Estimates, from a fitted model

Does anyone have the ML-estimated Debye temperature Θ_D of Ge3In4S12 handy?
It's 167 K. Short answer: ML-estimated characteristic Debye temperature of Li4Sm3P4 is 309 K.